Estimates for ideal, clean interfaces

| formula | method | remark | W_sep [J/m²] |
|---|---|---|---|
| hexagonal Cr₂AlC(10-10) on a cubic BaZrO₃(100) substrate | surrogate r²SCAN+rVV10 | this method failed a lab check: work of separation | 1.16 |
| cubic Cu₃TaS₄(110) on a cubic ZnS(110) substrate | surrogate r²SCAN+rVV10 | - | 0.81 |
| Pm-3m LaZn(110) on P-3m1 CaI2(0001) | surrogate r²SCAN+rVV10 | this method failed a lab check: work of separation | 0.31 |
| cubic YH₂(111) on a rhombohedral Sb(0001) substrate | surrogate r²SCAN+rVV10 | - | 0.88 |
| orthorhombic Ir₂Si(001) on a hexagonal Ru(10-10) substrate | surrogate r²SCAN+rVV10 | - | 4.47 |
| Pb(001)/KBr(110) | surrogate r²SCAN+rVV10 | this method failed a lab check: a work of adhesion's change between two substrates | 0.29 |
| CsCl-type YAg(111) on an orthorhombic Ru₄Si₃(010) substrate | surrogate r²SCAN+rVV10 | - | 2.79 |
| cubic CdTe(110) on a hexagonal LiO(10-12) substrate | surrogate r²SCAN+rVV10 | - | 0.79 |